compound & symmetry & method & result \\
\hline
orthorhombic C5 Ca6 La9 Mg5 & I2$_1$2$_1$2$_1$, #24 & ML-DFT-r2SCAN & electron-phonon resistivity at 300 K 164 μΩ-cm \\
rhombohedral Cs1 F5 O1 Rb6 Te1 & R-3, #148 & ML-DFT-r2SCAN & shear modulus G 10.3 GPa \\
orthorhombic Au4 C4 Pt1(011) surface & Pnma, #62 & ML-DFT-r2SCAN & γ$_{surf}$ 0.59 J/m^2 \\
triclinic C$_{10}$H$_{16}$N$_4$O$_7$Zn & P-1, #2 & ML-r2SCAN+rVV10 & CBM effective mass 7.9 mₑ \\